## Tl2SeCl4 (space group I4/mmm)
ML-HSEsol results
high-frequency dielectric constant: 4.03

## Ag2Sc3Zn(0001) (space group P-3m1, trigonal)
ML-r²SCAN results
γ_surf: 1.35 J m⁻²

## Pd3Rh7Zn5 (space group Pmma, orthorhombic)
ML-r²SCAN results
bulk modulus B_0: 200 GPa

## film of hexagonal PdTe(10-10) on tetragonal ZrO2(100)
ML-r2SCAN+rVV10 with HSE06 band edges results
remark: this method failed a lab check
n-type SBH: 2.92 eV

## Ga2Ti4N3 (space group R-3m), (01-18) surface
ML-r²SCAN results
γ_surf: 1.50 J m⁻²

## As5Ir6N2 (space group P-62m, hexagonal)
ML-r²SCAN results
ω_p: 3.11 eV

## glassy Se0.53Sb0.19Ga0.17Ge0.11
ML-r2SCAN+D3 results
remark: a learned potential made the glass
estimated bandgap energy with band tails omitted: 1.55 eV

## film of orthorhombic PtGe2(101) on cubic Cu3TaSe4(100)
ML-r2SCAN+rVV10 with HSE06 band edges results
remark: this method failed a lab check
n-type SBH: 1.01 eV

## Cd3O6Rh(0001) (space group R-3, rhombohedral)
ML-r²SCAN results
workfunction: 5.81 eV

## Li24Nb7O28W (space group P1, triclinic)
ML-r²SCAN results
effective mass of electrons: 4.6 m₀

## GeMnW (space group Imma, orthorhombic)
ML-r²SCAN results
ω_p: 2.56 eV

## 1L-GaS/As(0001) interface
ML-r2SCAN+rVV10 results
unrelaxed work of separation W_sep: 0.22 J m⁻²

## CoS (cobaltous sulfide) (space group P63mc, hexagonal), (10-10) face
an ML model of the study of adsorption in HSE06 (starting from r2SCAN's structures) results
HSE06 adsorption energy of H2O: -0.70 eV

## interface of InGaP (43.75% In) with Zn0.6875Cd0.3125S0.4375Se0.5625 on GaAs0.75Sb0.25(001)
ML-HSE06 + spin-orbit coupling results
remark: this method failed a lab check
E_v(In0.4375Ga0.5625P) - E_v(Zn0.6875Cd0.3125S0.4375Se0.5625): 0.62 eV

## Bi3F14RaSeTa (space group P-1, triclinic)
ML-r2SCANh results
high-frequency dielectric constant: 3.14

## Zr8O7Se8S (space group R3), temperature: 300
ML-r2SCAN+rVV10 results
Tr(κ_L)/3 of the isotopically pure material at 300 K (BTE, r2SCAN functional): 5.0 W/(m K)

## InMgZn (space group Cmcm, orthorhombic)
ML-r²SCAN results
electrical resistivity at 300 K: 9.4 μΩ cm

## Ag2Al2Se3Te(11-1) (space group C2, monoclinic)
ML-r²SCAN results
γ_surf: 0.38 J m⁻²

## glassy gallium-germanium-tellurium (10 at.% Ga, 20 at.% Ge and 70 at.% Te)
an ML model of a learned potential results
density: 5.31 g/cm3

## Co3ErO6(21-31) (space group R-3, rhombohedral)
ML-r²SCAN results
remark: 4f levels left out
ionization potential: 4.89 eV

## amorphous Si64S36 oxide
ML-r2SCAN+rVV10 results
remark: a learned potential made the glass
density: 2.46 g/cm3

## ThZr2F12 (space group C2/m)
ML-r²SCAN results
bulk modulus B_0: 94 GPa

## 1L-MoSSe (S side down)/Pb(100) interface
ML-r2SCAN+rVV10 results
unrelaxed work of separation W_sep: 0.42 J m⁻²

## amorphous Ge59S17Ti14Nb10 oxide
ML-r²SCAN results
remark: a learned potential made the glass
zero-frequency dielectric constant: 7.8